These calculated values have been blurred a little, so none is exact

Q: What does approximate HSE06 give for the first-neighbour pair formed by one Al atom in place of a host Hf atom and a single La atom replacing Hf in monoclinic HfO2 (remark: the host may rearrange around Al_Hf–La_Hf(+1); a lower state of Al_Hf–La_Hf(+1) may be missing; the host may rearrange around Al_Hf(+1))?
A: The fixed-charge binding energy (q = +1) is 2.2 eV.

Task: estimate the approximate HSE06 result for Ge substituting for Ga paired with interstitial H in wurtzite GaN (P63mc).
Answer: transition level for +2/0 relative to the VBM 2.06 eV

Task: estimate the approximate HSE06 result for the La_Al substitutional defect directly beside La occupying one Al site in α-Al2O3 (R-3c).
Answer: pair binding energy (La_Al(0) + La_Al(+1) → La_Al–La_Al(+1)) 0.36 eV

Q: What does approximate HSE06 give for S on N's site next to S on N's site in wurtzite AlN?
A: The binding energy of the -1 complex is 0 eV.